Surrogate-model predictions:

Task: estimate the ML-DFT-PBEsol result for monoclinic Ti2ZrHfO8 [C2/m].
Answer: bulk modulus 185 GPa

Q: What does ML-r2SCAN+rVV10 give for monoclinic AuYSrSe3 [C2/m]?
A: The shear modulus is 24 GPa.

Task: estimate the ML model of the study of adsorption in HSE06 (starting from r2SCAN's structures) result for the trigonal PtPdBa6(10-12) surface [P-31c].
Answer: adsorption energy of H by HSE06 -0.6 eV

Task: estimate the ML-DFT-r2SCAN result for tetragonal AlPd5Te [P4/mmm].
Answer: formation energy -0.5 eV/atom

Q: What does ML-r2SCAN+rVV10 give for R-3c TeO3(0001) on Fm-3m TaN(100) (remark: this method failed a lab check)?
A: The work of separation is 5.0 J/m².

Q: What does ML-r2SCAN+rVV10 give for the (12-32) surface of YGdS2 [R-3m]?
A: The work function is 2.6 eV.

Task: estimate the ML-DFT-r2SCAN result for the cubic IrW3(1 1 1) surface [Fm-3m].
Answer: surface energy 3.2 J/m2

Task: estimate the ML-DFT-HSE06 result for monoclinic RuBiO4 [C2/c].
Answer: predicted band gap 1.5 eV